Estimates, from a fitted model

Columns: ML-estimated Young modulus [gigapascals]; ML-estimated thermal conductivity [W/(m K)]; ML-estimated formation energy [eV/atom]; ML-estimated melting point [K]; ML-estimated Debye temperature Θ_D [K]
Cu3Ti4 | 147 20.8 -0.09 1234 386
Cr1.97Fe0.03GeC (P63/mmc, No. 194) | 213 16.2 -0.14 1611 474
LaCuOTa | 123 8.4 -1.40 1732 251
Hf4ZnP4N | 198 11.4 -1.25 1982 344
Ti0.1Ta0.9C | 523 36.2 -0.76 3747 616
Bi2Mn2Sr2O | 68 1.78 -1.15 1367 209
FeSb4 | 121 2.09 -0.05 954 275
Ti0.95Sn0.05C0.33N0.58 | 401 20.5 -1.48 2638 792